Estimates, from a fitted model

# ML-estimated fundamental gap [eV]; ML-estimated ε_∞; ML-estimated Debye θ [kelvins]
Al3K9As8O29 | 5.0, 2.52, 343
Ga2GePbSe5.6S0.4 | 2.0, 7.7, 190
MnCl0.16O1.84 | 1.4, 6.0, 490
BiCuOS0.46Se0.54 | 0.9, 11.9, 261
Fe2La2Se3S2 | 0.73, 9.8, 247
P4/nmm EuMgPO | 1.1, 7.2, 355
Cu0.675Ga0.62Ge0.365S1.8Se0.2 (#122) | 2.1, 6.7, 327
Mg0.3AgBiPb0.7Se3 | 0.51, 15.9, 170
CsPbC0.85Ru0.15O3F | 2.7, 3.26, 199
In0.75Ga0.25AgSiSe4 | 2.2, 6.7, 203
Zn3Rb2S4 | 3.8, 4.24, 250
Rb2SnBr5.69I0.31 | 2.5, 3.28, 125
Mo3LiS9 | 1.3, 8.7, 260
Cd2GeS4 | 2.7, 5.4, 236
Eu3WO6F3 | 3.1, 3.81, 347
CsLa0.5Sm1.5Ag3Te5 | 1.1, 8.6, 163
Cd0.5Mg0.26S0.74O0.5 | 2.6, 4.82, 283
Mn3TePbO7 | 2.2, 4.70, 387
Al0.2In0.8Sb0.25As0.75 | 0.62, 11.9, 246
GeKLaTe4 | 1.3, 7.3, 139
CaBTeO (#129) | 2.8, 5.3, 243
P21/c Co3V1.8Nb0.2O8 | 2.1, 4.65, 478
Ba0.9Sr0.1O | 4.2, 3.82, 288
In5I0.21Br6.79 | 2.1, 5.6, 127
Si0.95Ge0.05S2 | 3.6, 4.41, 278
BiSeCl (bismuth selenide chloride) | 1.5, 8.6, 149
NK4FeCl3 | 2.0, 2.89, 231
Fm-3m Rb1.88K0.12TeCl6 | 2.5, 3.55, 160
Al0.1Cd0.86Sb0.14Te0.9 | 1.3, 8.0, 163
Cd2SiSnAs4 | 0.8, 12.0, 246
MnBa2Ge2Te6O | 1.2, 7.3, 160
BeGeP2 | 1.8, 9.3, 554